Surrogate-model predictions

monoclinic hafnium dioxide, Cd substitutional on Hf neighboring a F substitutional on O by ML-predicted HSE => pair binding energy for Cd_Hf⁰ + F_O⁺ → (Cd_Hf–F_O)⁺ (isolated defects minus complex) 0.45 eV
4H-silicon carbide, O substitutional on C neighboring an interstitial Cu atom by ML-HSE => pair binding energy for neutral pair from neutral constituents (isolated defects minus complex) 1.71 eV
beta-gallia, C substitutional on Ga neighboring a Cl substitutional on O by estimated HSE => pair binding energy for C_Ga²⁺ + Cl_O⁺ → (C_Ga–Cl_O)³⁺ (isolated defects minus complex) 0.05 eV
c-silicon, interstitial Mn atom neighboring an interstitial N atom by surrogate HSE => pair binding energy for Mn_i⁺ + N_i⁻ → (Mn_i–N_i)⁰ (isolated defects minus complex) 2.37 eV
α-aluminium oxide, Be substitutional on Al neighboring an interstitial C atom by ML-predicted HSE => pair binding energy for neutral pair from neutral constituents (isolated defects minus complex) 4.33 eV